Surrogate-model predictions

surrogate r2SCAN+rVV10 predicts that Pb(111) on OsB2(210) (ruthenium diboride structure) (remark: this method has passed no lab check, and failed one on pairs that react) has an ideal work of separation of 1.5 J m-2.
surrogate r2SCAN+rVV10 gives PbS(100)/Ag2O(100) an ideal work of separation of 1.3 J m-2.